Surrogate-model predictions (not calculations):

Calculations on the (0001) rhombohedral NaCaCu₇Ag₇S₂₄ surface (R-3m, rhombohedral) with ML-r²SCAN yield an E_surf of 0.29 J/m2.
Calculations on the (100) monoclinic ZrAs₂O₅F₄ surface (P2₁/m, monoclinic) with ML-r2SCAN+rVV10 yield an E_surf of 0.18 J/m2.
With ML-r²SCAN, we obtain for the (10-12) hexagonal Ho-Pt-Mg compound HoPt₄Mg₄ surface (P6₃/mmc, hexagonal) an E_surf of 1.30 J/m2.
With ML-r²SCAN, we obtain for the (101) tetragonal V-Au-Al compound VAuAl surface (P4/nmm, tetragonal) an E_surf of 1.67 J/m2.
Calculations on the (210) triclinic ordered Al₀.₂₅Ga₀.₇₅SbO₄ surface (P-1, triclinic) with ML-r²SCAN yield an E_surf of 1.32 J/m2.
With ML-GGA-PBEsol, we obtain for the (100) tetragonal CCu₈ surface (I4/mmm, tetragonal) an E_surf of 1.72 J/m2.
Calculations on the (111) orthorhombic SiMoO₄ surface (Cmmm, orthorhombic) with ML-r2SCAN+U yield an E_surf of 1.36 J/m2.
With ML-r²SCAN, we obtain for the (102) tetragonal Li-La-Au compound LiLaAu₂ surface (P4₂/mmc, tetragonal) an E_surf of 0.79 J/m2.